Estimated by a model fitted to DFT

Os(0001)/M′-fergusonite-type YTaO4(−111) interface; surrogate r2SCAN+rVV10 (remark: this method failed a lab check: a work of adhesion's change between two substrates); ideal work of separation: 1.4 J m-2
TiAl(101) on LiYF4(101) (scheelite structure); surrogate r2SCAN+rVV10 (remark: this method failed a lab check: a work of adhesion's change between two substrates); ideal work of separation: 0.7 J m-2
Pt(001) on PbF2(111) (fluorite structure); surrogate r2SCAN+rVV10 (remark: this method failed a lab check: a work of adhesion's change between two substrates); ideal work of separation: 0.85 J m-2
Nb3Sn(100)/CeO2(110) interface; surrogate r2SCAN+rVV10 (remark: this method failed a lab check: work of separation); ideal work of separation: 2.16 J m-2
YMg(111)/SrTiO3(110) interface; surrogate r2SCAN+rVV10 (remark: this method failed a lab check: work of separation); ideal work of separation: 1.71 J m-2
CdO(100)/tetragonal BaTiO3(110) interface; surrogate r2SCAN+rVV10; ideal work of separation: 1.12 J m-2
Ac(100)/Ru5Si3(010) interface; surrogate r2SCAN+rVV10; ideal work of separation: 3.34 J m-2
Sr(111)/O-terminated delafossite-type PtCoO2(0001) interface; surrogate r2SCAN+rVV10 (remark: this method has passed no lab check, and failed one on pairs that react); ideal work of separation: 4.58 J m-2
TiC(100)/Zr(10-11) interface; surrogate r2SCAN+rVV10; ideal work of separation: 3.75 J m-2
Al(111)/Pt3Ge(101) interface; surrogate r2SCAN+rVV10; ideal work of separation: 3.64 J m-2
LiCl(100)/BaSe(100) interface; surrogate r2SCAN+rVV10; ideal work of separation: 0.31 J m-2
ErMg(111)/CoGa(111) interface; surrogate r2SCAN+rVV10; ideal work of separation: 3.68 J m-2